Surrogate-model predictions

* α-Al2O3, nearest-neighbor pair of interstitial copper and arsenic replacing an oxygen atom: estimated HSE06 binding energy of the neutral pair 5.29 eV
* wurtzite AlN, nearest-neighbor pair of substitutional silicon on the aluminum sublattice and manganese substituting for aluminum: ML-HSE06 binding energy at E_F = the conduction band's bottom 0.55 eV